Estimated by a model fitted to DFT

compound, theory, remark, interfacial work of separation [J/m2]
Al(001)/TiSi₂(111) (C49 structure), surrogate r2SCAN+rVV10, "this method has passed no lab check, and failed one on pairs that react", 1.9